an ML model of a dielectric-dependent hybrid+SOC predicts that a KTaO3/YGa0.5In0.5O3 heterostructure (substrate: GdScO3(001)) (remark: this method failed a lab check) has a hole barrier from the first layer into the second of 0.0 eV.
ML-r²SCAN+rVV10 predicts that RbBiO2 (space group R-3m) has a static permittivity of 35.
ML-r²SCAN gives a neutral Rh vacancy in RhIrGa2 (space group P63cm) (Rh-rich) a defect formation energy of 0.6 eV.
ML-r²SCAN with HSE06 band edges predicts that a Te-on-Cd antisite defect (Te_Cd) in Cd5OTe4 (space group I-4m2, tetragonal) (in the growth that favours it most) (remark: further charges may be stable) has a formation energy with Fermi level in mid gap of 1.6 eV.
ML-r²SCAN predicts that the Ni2CrMo (110) surface (space group P4/mmm, tetragonal) has an adsorption energy of NH3 by r2SCAN of -1.1 eV.
ML-r²SCAN predicts that NiTh (space group Pm-3m, cubic) has a resistivity at 300 K of 23 μΩ cm.
ML-r²SCAN gives the neutral O vacancy (Vac_O) in Cu3V4Al9Nd16O48 (space group Cm, monoclinic) (O-rich) a defect formation energy of 4.1 eV.
ML-r²SCAN predicts that SiO2/HfO2 (amorphous, oxide dipole layer with Li/Zr = 50/50) (remark: a learned potential made the glass; this method failed a lab check; the HfO2 is largely crystalline) has a threshold shift of -0.56 V.
ML-r²SCAN gives non-crystalline SiO2-La2O3-Al2O3 (molar ratio 56.1:23:20.9) (remark: a learned potential made the glass) a formation energy of -3.3 eV/atom.
ML-r²SCAN predicts that the UCa2Na3S6 (001) surface (space group C2/m, monoclinic) has an ionization potential of 3.5 eV.
ML-r²SCAN+rVV10 with HSE06 band edges predicts that P-31m Ta2N(10-10) on F-43m GaAs(110), fit 2 (remark: this method failed a lab check) has an electron barrier of 0.7 eV.
ML-r²SCAN gives Ni3MoF6 (space group P21/c) a shear modulus of 31 GPa.
ML-r²SCAN predicts that MnTl8O6 (space group R3, rhombohedral) has a shear modulus of 9 GPa.
ML-r²SCAN with HSE06's shift gives amorphous Zr51La24B25 oxynitride with 7% N (remark: a learned potential made the glass; this method failed a lab check) a predicted Tauc gap of 4.5 eV.
ML-GW (G0W0@r²SCAN) predicts that Au2Se3 (space group C2/m, monoclinic) has a predicted band gap of 0.4 eV.
ML-r²SCAN with HSE06 band edges gives ScRu deposited on ZnO(000-1) (remark: this method failed a lab check) an electron barrier of -0.1 eV.
ML-r²SCAN with HSE06's shift gives non-crystalline TiO2-PbO-TeO2 (molar ratio 78:12:10) (remark: a learned potential made the glass; this method failed a lab check) a predicted Tauc gap of 3.7 eV.
ML-DD-RSH-CAM with spin-orbit coupling gives Bi4InAl3Sr3N2 (space group P1, triclinic) a predicted band gap of 0.6 eV.
ML-r²SCAN with HSE06 band edges gives a Bi-on-S substitution (Bi_S) in Ga2Cu2TeS3 (space group C2, monoclinic) (remark: further charges may be stable) a transition level above valence band (0/-1) of 0.8 eV.
ML-r²SCAN+rVV10 predicts that amorphous Ti71Ge18Fe11 oxide (remark: a learned potential made the glass) has a density of 4.1 g/cm³.
ML-r²SCAN gives an isolated Si impurity in bcc Ni a heat of solution from its element of -1.6 eV.
ML-r²SCAN+rVV10 predicts that Sr(001) deposited on MgO(110) (remark: this method failed a lab check) has a work of separation of 1.4 J/m².
ML-r²SCAN predicts that In4SrBaSi4 (space group I-4m2, tetragonal) has a shear modulus of 23 GPa.
ML-r²SCAN, quasi-harmonic to first order gives Co19Sc3LaGe21 (space group R3m, rhombohedral) a mean linear thermal expansion at 300 K by r2SCAN of 11 10⁻⁶/K.